Machine-learning estimates, not calculations

body-centered tetragonal In (001)/fcc Pt (110) was studied in ML-predicted r2SCAN+rVV10, where its work per unit area to separate the interface into two free surfaces equals 3.8 J/m2.
Within ML-predicted r2SCAN+rVV10, Pm-3m TiRu(100) on P63/mmc LaSeF(10-14) (remark: this method failed a lab check: work of separation) is found to have a work per unit area to separate the interface into two free surfaces of 1.9 J/m2.
bct Pa (110)/orthorhombic PtGe2 (110) was studied in ML-predicted r2SCAN+rVV10, where its work per unit area to separate the interface into two free surfaces equals 3 J/m2.
cubic LaSn3 (110)/CaFe2O4-type SrIn2O4 (001) was studied in ML-predicted r2SCAN+rVV10 (remark: this method failed a lab check: work of separation), where its work per unit area to separate the interface into two free surfaces equals 1.4 J/m2.